## Na1 P1 S1 Sn1 Zn1 in No. 160, Na vacancy diffusion, ion charge: 3, path: the easiest
ML-r2SCAN+rVV10 on a learned potential's paths results
migration barrier: 0.60 eV

## B1 Re1 in No. 164, Re vacancy diffusion, path: the easiest
ML-r2SCAN on a learned potential's paths results
migration barrier: 3.84 eV

## Br6 Eu4 O1 in No. 186, diffusion of interstitial Eu, ion charge: 2, path: the easiest
ML-HSE06 on a learned potential's paths results
migration barrier: 1.94 eV

## InAlP2 in P-4m2, Al migration by the interstitial mechanism, charge: 3, path: the easiest
ML-r2SCAN on a learned potential's paths results
migration barrier: 1.60 eV

## La5 Sc1 Zn4 in No. 123, diffusion of interstitial La, path: the easiest
ML-r2SCAN on a learned potential's paths results
migration barrier: 0.24 eV

## Mg6 O8 Pb1 in No. 225, O vacancy diffusion, ion charge: -2, path: the easiest
ML-r2SCAN on a learned potential's paths results
migration barrier: 1.56 eV

## V4 Zn5 in No. 139, Zn vacancy diffusion, path: the easiest
ML-r2SCAN on a learned potential's paths results
migration barrier: 0.40 eV

## B1 Cu1 Pb2 S4 in No. 82, diffusion of interstitial S, path: the easiest
ML-r2SCAN+rVV10 on a learned potential's paths results
migration barrier: 0.46 eV

## Cd1 S1 in No. 186, Cd vacancy diffusion, ion charge: 2, path: the easiest
ML-r2SCAN+rVV10 on a learned potential's paths results
migration barrier: 0.82 eV

## Mn3 O4 V1 in No. 65, diffusion of interstitial vanadium, ion charge: 1, path: the easiest
ML-r2SCAN on a learned potential's paths results
migration barrier: 0.97 eV

## B10 Cu1 Th2 in No. 55, B vacancy diffusion, path: the easiest
ML-r2SCAN on a learned potential's paths results
migration barrier: 1.09 eV

## Se3 Tl2 in No. 15, diffusion of interstitial Se, ion charge: 2, path: the easiest
ML-HSE06 on a learned potential's paths results
migration barrier: 0.43 eV

## Ca5Sn2As6 in Pbam, Ca migration by the interstitial mechanism, charge: 2, path: the easiest
ML-r2SCAN+rVV10 on a learned potential's paths results
migration barrier: 0.75 eV

## Ge1 Sb4 Se7 in No. 164, diffusion of interstitial Ge, ion charge: 2, path: the easiest
ML-HSE06 on a learned potential's paths results
migration barrier: 0.79 eV

## Ge2O3 in Pnma, O migration by the interstitial mechanism, path: the easiest
ML-r2SCAN+rVV10 on a learned potential's paths results
migration barrier: 0.63 eV

## Ca2Cu3O5 in Cmmm, Ca migration by the interstitial mechanism, charge: 2, path: the easiest
ML-HSE06 on a learned potential's paths results
migration barrier: 1.28 eV

## Cr2 Hf2 Rh1 in No. 139, Cr vacancy diffusion, path: the easiest
ML-r2SCAN on a learned potential's paths results
migration barrier: 1.31 eV

## ZnS in F-43m, Zn migration by the interstitial mechanism, charge: 2, path: the easiest
ML-HSE06 on a learned potential's paths results
migration barrier: 0.69 eV

## Ge1 S3 Sn2 in No. 44, diffusion of interstitial Sn, path: the easiest
ML-r2SCAN on a learned potential's paths results
migration barrier: 0.35 eV

## Ca1 Se1 in No. 225, diffusion of interstitial Se, path: the easiest
ML-HSE06 on a learned potential's paths results
migration barrier: 0.19 eV

## As1 Cu1 K2 Se4 in No. 70, Cu vacancy diffusion, ion charge: 1, path: the easiest
ML-HSE06 on a learned potential's paths results
migration barrier: 0.93 eV

## Ge1 Ni2 O4 in No. 62, Ni vacancy diffusion, ion charge: 2, path: the easiest
ML-r2SCAN+U on a learned potential's paths results
migration barrier: 0.92 eV

## Mg1 Te8 Y4 Zn1 in No. 97, diffusion of interstitial Te, path: the easiest
ML-r2SCAN+rVV10 on a learned potential's paths results
migration barrier: 0.36 eV

## Ni1 O3 Zr1 in No. 62, O vacancy diffusion, ion charge: -2, path: the easiest
ML-r2SCAN on a learned potential's paths results
migration barrier: 0.67 eV

## C20H32CdN4O6S2 in No. 2, diffusion of interstitial S, ion charge: 2, path: the easiest
ML-r2SCAN on a learned potential's paths results
migration barrier: 0.71 eV

## Sc2 Se3 in No. 70, Se vacancy diffusion, ion charge: -2, path: the easiest
ML-HSE06 on a learned potential's paths results
migration barrier: 1.71 eV

## As2 Mg1 in No. 14, Mg vacancy diffusion, ion charge: 2, path: the easiest
ML-r2SCAN on a learned potential's paths results
migration barrier: 0.74 eV

## C1 Pt3 Te1 in No. 2, Pt vacancy diffusion, path: the easiest
ML-r2SCAN on a learned potential's paths results
migration barrier: 1.50 eV

## MgZnTe2 in R3m, Zn migration by the interstitial mechanism, charge: 2, path: the easiest
ML-HSE06 on a learned potential's paths results
migration barrier: 0.56 eV

## Bi2 O5 Sr2 in No. 14, Sr vacancy diffusion, ion charge: 2, path: the easiest
ML-r2SCAN on a learned potential's paths results
migration barrier: 1.19 eV

## B2 Si1 Ti2 in No. 194, Ti vacancy diffusion, path: the easiest
ML-r2SCAN on a learned potential's paths results
migration barrier: 3.55 eV

## B1 Gd1 O3 in No. 62, Gd vacancy diffusion, ion charge: 3, path: the easiest
ML-HSE06 on a learned potential's paths results
migration barrier: 3.25 eV